A fitted model's guesses for real and hypothetical materials (not calculations):

Task: estimate the ML-r2SCAN+rVV10 with HSE06 band edges result for Pnma Sr3GeO(010) on Pn-3m SiC2N4(100).
Answer: barrier height for electrons going from SiC2N4 to Sr3GeO -1.3 eV

Task: estimate the ML-r2SCAN+rVV10 with HSE06 band edges result for I4/mcm BaTe2(112)/I41/a HfGeO4(001).
Answer: barrier height for electrons going from HfGeO4 to BaTe2 -0.8 eV

Q: What does ML-r2SCAN+rVV10 with HSE06 band edges give for P42/mnm TiO2(100)/P-31m Li2ZrF6(10-10)?
A: The barrier height for electrons going from Li2ZrF6 to TiO2 is -2.9 eV.

Q: What does ML-r2SCAN+rVV10 with HSE06 band edges give for F-43m BeTe(100)/Fm-3m Li2S(111)?
A: The barrier height for electrons going from Li2S to BeTe is 0.3 eV.

Q: What does ML-r2SCAN+rVV10 with HSE06 band edges give for P21/c La2SiO5(010)/F-43m GaN(110)?
A: The barrier height for electrons going from GaN to La2SiO5 is 1.8 eV.

Q: What does ML-r2SCAN+rVV10 with HSE06 band edges give for Fm-3m SnTe(100)/C2/m AlNbO4(001)?
A: The barrier height for electrons going from AlNbO4 to SnTe is -0.5 eV.

Q: What does ML-r2SCAN+rVV10 with HSE06 band edges give for P63mc ZnO(11-20)/Cmcm BaAg4S3(010)?
A: The barrier height for electrons going from BaAg4S3 to ZnO is 0.0 eV.

Task: estimate the ML-r2SCAN+rVV10 with HSE06 band edges result for Cmc21 Rb2S3(110)/F-43m CdTe(100).
Answer: barrier height for electrons going from CdTe to Rb2S3 0.9 eV

Q: What does ML-r2SCAN+rVV10 with HSE06 band edges give for R3m MoS2(0001)/Pca21 PtGeSe(010)?
A: The barrier height for electrons going from PtGeSe to MoS2 is 0.6 eV.

Q: What does ML-r2SCAN+rVV10 with HSE06 band edges give for Fm-3m PbSe(110)/P63mc GaN(10-10)?
A: The barrier height for electrons going from GaN to PbSe is -1.5 eV.

Task: estimate the ML-r2SCAN+rVV10 with HSE06 band edges result for Pnma Sb2Se3(100)/I4/mmm Sr2TiO4(001), fit 2.
Answer: barrier height for electrons going from Sr2TiO4 to Sb2Se3 -2.1 eV

Task: estimate the ML-r2SCAN+rVV10 with HSE06 band edges result for I41/amd TaBO4(110) on C2/c Nb2O5(100).
Answer: barrier height for electrons going from Nb2O5 to TaBO4 1.2 eV

Task: estimate the ML-r2SCAN+rVV10 with HSE06 band edges result for Pnnm FeAs2(101)/I41/amd In2S3(001).
Answer: barrier height for electrons going from In2S3 to FeAs2 0.6 eV

Task: estimate the ML-r2SCAN+rVV10 with HSE06 band edges result for P-4m2 InGaP2(001) [zincblende (100)]/F-43m GaP(110).
Answer: barrier height for electrons going from GaP to InGaP2 -0.4 eV

Task: estimate the ML-r2SCAN+rVV10 with HSE06 band edges result for R-3m NaInSe2(01-12)/I4/mmm Sm2O2Te(102), fit 2 (remark: 4f levels left out).
Answer: barrier height for electrons going from Sm2O2Te to NaInSe2 -1.6 eV

Task: estimate the ML-r2SCAN+rVV10 with HSE06 band edges result for P4/nmm SmSF(001)/Pnma SrSnO3(010) (remark: 4f levels left out).
Answer: barrier height for electrons going from SrSnO3 to SmSF -0.8 eV

Q: What does ML-r2SCAN+rVV10 with HSE06 band edges give for Cmcm DyCl3(010)/R-3 CaPdF6(01-12) (remark: 4f levels left out)?
A: The barrier height for electrons going from CaPdF6 to DyCl3 is 2.1 eV.

Task: estimate the ML-r2SCAN+rVV10 with HSE06 band edges result for C2/m CuNbO3(110)/P-4m2 HgCdTe2(100) [zincblende (110)].
Answer: barrier height for electrons going from HgCdTe2 to CuNbO3 0.6 eV

Q: What does ML-r2SCAN+rVV10 with HSE06 band edges give for Pnma Ca2Sn(001)/P42/mnm SnO2(100)?
A: The barrier height for electrons going from SnO2 to Ca2Sn is 1.2 eV.

Q: What does ML-r2SCAN+rVV10 with HSE06 band edges give for I4/mmm Ba2ZrO4(001)/I23 Bi12GeO20(110)?
A: The barrier height for electrons going from Bi12GeO20 to Ba2ZrO4 is 1.3 eV.

Q: What does ML-r2SCAN+rVV10 with HSE06 band edges give for Fm-3m MgO(100)/Pbca PdS2(001)?
A: The barrier height for electrons going from PdS2 to MgO is 4.8 eV.

Q: What does ML-r2SCAN+rVV10 with HSE06 band edges give for Cmcm AgCuS(010)/Fd-3m Si(110), fit 3?
A: The barrier height for electrons going from Si to AgCuS is 0.1 eV.

Task: estimate the ML-r2SCAN+rVV10 with HSE06 band edges result for Fm-3m Cs2SnCl6(110)/P-4m2 Si3Ge(110) [diamond structure (100)], fit 2.
Answer: barrier height for electrons going from Si3Ge to Cs2SnCl6 -0.1 eV

Q: What does ML-r2SCAN+rVV10 with HSE06 band edges give for Fm-3m NaH(100)/I41/amd HfSiO4(100)?
A: The barrier height for electrons going from HfSiO4 to NaH is -0.1 eV.

Q: What does ML-r2SCAN+rVV10 with HSE06 band edges give for Pm-3m PbTiO3(100) on Fd-3m ZnAl2O4(100)?
A: The barrier height for electrons going from ZnAl2O4 to PbTiO3 is -1.5 eV.

Q: What does ML-r2SCAN+rVV10 with HSE06 band edges give for P-3m1 La2O3(0001) on P21/c ZnAs2(100)?
A: The barrier height for electrons going from ZnAs2 to La2O3 is 1.6 eV.

Task: estimate the ML-r2SCAN+rVV10 with HSE06 band edges result for Fm-3m CaS(100)/Cmcm KCuO2(010).
Answer: barrier height for electrons going from KCuO2 to CaS 0.5 eV

Q: What does ML-r2SCAN+rVV10 with HSE06 band edges give for Fm-3m SrTe(100)/Pm-3m BaSnO3(110)?
A: The barrier height for electrons going from BaSnO3 to SrTe is 2.3 eV.

Task: estimate the ML-r2SCAN+rVV10 with HSE06 band edges result for F-43m ZnS(110)/R-3m YOF(0001).
Answer: barrier height for electrons going from YOF to ZnS -1.6 eV

Task: estimate the ML-r2SCAN+rVV10 with HSE06 band edges result for F-43m GaAs(110)/F-43m TiNiSn(110).
Answer: barrier height for electrons going from TiNiSn to GaAs 0.4 eV

Q: What does ML-r2SCAN+rVV10 with HSE06 band edges give for P4/nmm ThOSe(001)/P63/mmc BaAgP(0001), fit 2?
A: The barrier height for electrons going from BaAgP to ThOSe is -1.2 eV.

Task: estimate the ML-r2SCAN+rVV10 with HSE06 band edges result for P63mc CdS(10-10) on R-3 SbI3(10-11).
Answer: barrier height for electrons going from SbI3 to CdS -0.2 eV